Estimates, from a fitted model

For each compound: ML-estimated thermal conductivity κ [W/(m K)]; ML-estimated formation enthalpy [eV/atom]; ML-estimated bulk modulus B [gigapascals]
NbH4N3 | 4.5 -0.38 34.6
Y0.92Ho0.08SbPd | 1.9 -1.22 95
Cd0.7Sr0.3F2 | 1.9 -2.96 78
KP4ClO6 | 3.0 -1.99 17.0
Ba3InSb3 | 0.77 -1.02 30.1
Na2ZrTeO6 (#146) | 3.6 -2.31 130
Rb2NaHo0.9Yb0.1F6 | 1.6 -3.63 39.4
Ca2TiO4 | 3.3 -3.43 139
Hf0.8Ti0.2N1.33 | 3.9 -1.78 238
Sb2PtS6 | 5.6 -0.30 40.2
Li2Be5Sb4 | 9 -0.17 56
Gd2C2O7 | 2.2 -2.76 108
NbSbS | 7.0 -0.74 121
Co0.92Ni0.08SbS | 5.3 -0.43 114
Al0.31B0.69P | 62 -0.52 136
Al3Sr2S2 | 10 -1.26 55
Li2YScCl8 | 1.3 -2.36 22.2
CuTi1.82Mn0.18S4 | 1.7 -1.22 100
Cs2Ag0.06Li0.94VS4 | 0.9 -1.31 18.5
Ba2As2O7 | 2.0 -2.39 52
PrCoHg2 | 11 -0.32 78
KNb3S2O12 | 2.1 -2.26 46.8
Si0.69Sn2.31N4 | 17 -0.26 196
MgAg2SnO4 | 4.1 -1.55 124
Ba2GeO4 | 2.2 -2.83 74
Hf3TaRu8 | 11 -0.42 241
ScS3 | 4.5 -1.51 47.4
Cd0.99Zn0.01Te | 4.1 -0.51 41.4
AlFO | 25 -3.73 156